Machine-learning estimates, not calculations

hexagonal Na3P(0001) on cubic FeSi(100)
functional: ML-estimated r2SCAN+rVV10
work of separation: 1.1 J m-2

orthorhombic NiB(111) on orthorhombic Ni2Si(001)
functional: ML-estimated r2SCAN+rVV10
work of separation: 3.5 J m-2